Neural-network predictions for known or invented materials (not simulated directly).

Compound	Symmetry	Functional	Formation energy per atom [eV per atom]
MnAu3Zn	P312	ML-r²SCAN	-0.23
Ca7MgZn3CuSn6	P4/mmm	ML-r²SCAN	-0.53
AgC2O2Br6	Cm	ML-r2SCAN+rVV10	-0.31
SrBe15O16	P3	ML-HSE06	-2.77
RhAsSe	P213	ML-r²SCAN	-0.69
Sm4In2GaGe3	Amm2	ML-r²SCAN	-0.80
CaY2Au4Zn	R-3m	ML-r²SCAN	-0.76
Ba20PtRu11O48	Pm	ML-r²SCAN	-2.20